Machine-learning estimates, not calculations

{"formula": "KHoS2(10-14)/Pb2ZrTiO6(110) [perovskite (100)] junction", "xc": "ML-r2SCAN+rVV10", "ideal work of separation (W_sep) [J/m2]": 1.49}
{"formula": "MoSi2(101)/RbSmS2(10-14) junction", "xc": "ML-r2SCAN+rVV10", "remark": "this method failed a lab check: work of separation", "ideal work of separation (W_sep) [J/m2]": 1.04}
{"formula": "Ni3Se2(10-11)/CuAu3(111) junction", "xc": "ML-r2SCAN+rVV10", "ideal work of separation (W_sep) [J/m2]": 1.31}
{"formula": "Ni3C(10-14)/NdCd(110) junction", "xc": "ML-r2SCAN+rVV10", "ideal work of separation (W_sep) [J/m2]": 3.42}
{"formula": "SmRh(110)/FeAl6(001) junction", "xc": "ML-r2SCAN+rVV10", "ideal work of separation (W_sep) [J/m2]": 3.02}
{"formula": "Ca3PN(100)/SnO2(100) junction", "xc": "ML-r2SCAN+rVV10", "ideal work of separation (W_sep) [J/m2]": 1.65}
{"formula": "MoSi2(101)/HfGe2(010) junction", "xc": "ML-r2SCAN+rVV10", "ideal work of separation (W_sep) [J/m2]": 2.81}
{"formula": "HfGeTe4(010)/Bi2Se3(0001) junction", "xc": "ML-r2SCAN+rVV10", "ideal work of separation (W_sep) [J/m2]": 0.18}